Estimated by a model fitted to DFT

At the ML-r2SCAN+rVV10 level, a Fe$_2$B(101)/CaSb$_2$O$_6$(10-11) stack (remark: this method failed a lab check: work of separation) shows a work of separation (WoS) of 1.83 J/m².
According to ML-r2SCAN+rVV10, a TiC(100)/Ca(111) stack has a work of separation (WoS) of 1.78 J/m².
According to ML-r2SCAN+rVV10, Pm-3m MgAg(111) on P63/mmc Ta3AlC2(0001) has a work of separation (WoS) of 2.91 J/m².
At the ML-r2SCAN+rVV10 level, a NbAs(001)/Th$_3$N$_4$(0001) stack (remark: this method failed a lab check: work of separation) shows a work of separation (WoS) of 3.22 J/m².
According to ML-r2SCAN+rVV10, Pm-3m CoAl(110) on Fm-3m BaF2(110) (remark: this method failed a lab check: work of separation) has a work of separation (WoS) of 0.41 J/m².
According to ML-r2SCAN+rVV10, Be(0001) on C(110) (diamond structure) (remark: this method failed its lab check) has an interfacial cleavage energy of 3.91 J/m².
According to ML-r2SCAN+rVV10, Pbam Ti9Se2(010) on Pnma TiSi(210) has a work of separation (WoS) of 2.33 J/m².
According to ML-r2SCAN+rVV10, I4/mmm NbGa3(101) on Fd-3m YPt2(100) has a work of separation (WoS) of 3.08 J/m².
At the ML-r2SCAN+rVV10 level, Im-3m Fe(110) on Fm-3m LaSb(100) shows a work of separation (WoS) of 2.15 J/m².
According to ML-r2SCAN+rVV10, Al(111) on NbO(110) (niobium monoxide structure) (remark: this method has passed no lab check, and failed one on pairs that react) has an interfacial cleavage energy of 2.93 J/m².
According to ML-r2SCAN+rVV10, Pmc21 InGaN2(100) [wurtzite (11-20)] on F-43m GaP(110) has a work of separation (WoS) of 1.36 J/m².
According to ML-r2SCAN+rVV10, a BaPd(111)/CoSb$_3$(110) stack (remark: this method failed a lab check: work of separation) has a work of separation (WoS) of 1.57 J/m².
According to ML-r2SCAN+rVV10, a Rh(100)/LaOS(201) stack (remark: this method failed a lab check: work of separation) has a work of separation (WoS) of 2.01 J/m².
According to ML-r2SCAN+rVV10, P63/mmc VP(10-10) on Fm-3m InTe(111) has a work of separation (WoS) of 1.1 J/m².
According to ML-r2SCAN+rVV10, Pnma CaH2(100) on R-3c AlF3(01-12) has a work of separation (WoS) of 1.28 J/m².
According to ML-r2SCAN+rVV10, a PbF$_4$(001)/Na$_3$OCl(110) stack has a work of separation (WoS) of 1.52 J/m².